Learned estimates of DFT results for materials that may not exist

Calculations on hexagonal BaLaY3Si3O13 (space group P-6m2) with an ML model of an optimally tuned hybrid with spin-orbit coupling yield an estimated band gap of 7.37 eV.
With ML-HSE, we obtain for Li6MgCl8 (space group P-42m) an estimated band gap of 7.10 eV.